Read every value below as a machine-learned estimate of what the stated method would give, not as a calculation or measurement. Some random noise has been added.

With exchange and correlation described by ML-HSE06, the E_b (neutral pair from neutral constituents, positive = bound) for substitutional beryllium on the indium site neighboring a gold interstitial defect in CuAu-I ordered In0.5Ga0.5As (atomically ordered alloy) is 0.71 eV.
ML-r2SCAN relaxed interfacial work of separation for AgMg (110)/lanthanum scandate (100) with hydrogen at a coverage of 1/2 ML between film and substrate (remark: not checked against measurements): about 1.4 J/m².
In the ML-r2SCAN description of aluminum fluoride (101̄0) covered first with chlorine at a dose of 1.3e15 cm^-2 and then with rhodium (001) (remark: not checked against measurements), the film-substrate work of separation (including relaxation, with the impurity remaining on the surface where it is more stable) is 0.2 J/m².
The work of separation (relaxed, with the impurity staying on whichever surface gives the lower energy) for the copper (111)/B-terminated dimolybdenum boride (001) stack with 4.9e14 sulfur atoms per square centimetre between the layers (remark: this method has passed no lab check, and failed one on pairs that react), according to ML-r2SCAN+rVV10, is 1.41 J/m².
For the relaxed work of adhesion of antimony (0001) deposited over phosphorus at 2.4 atoms per nm² on Sr-terminated strontium molybdate(IV) (001) (remark: not checked against measurements), ML-r2SCAN yields 0.45 J/m².
For the osmium (0001)/yttrium fluoride (001) junction incorporating 9.2 atoms/nm² of oxygen (remark: this method failed a lab check: a work of adhesion's change between two substrates), the relaxed work of separation (impurity left on the energetically preferred surface) at the ML-r2SCAN+rVV10 level of theory is about 0.53 J/m².
This section concerns the complex formed by lithium at the copper position and hydrogen in an interstitial position in red copper oxide (Cu$_{2}$O) (Pn$\bar{3}$m), whose binding energy (positive if they attract) (between neutral defects) in ML-HSE06 is 0.91 eV.
Going by ML-r2SCAN, the energy of segregation (dopant at the optimal interface site minus dopant in the semiconductor) for substitutional sulfur in the interfacial region of palladium hydride/silicon (111) (remark: an idealized interface) should be -1.4 eV.
In the case of indium occupying one Ge site at the boundary between germanium (100) and a film of Ca₅Si₃ (remark: an idealized interface), the interface segregation energy from ML-r2SCAN is about -0.9 eV.
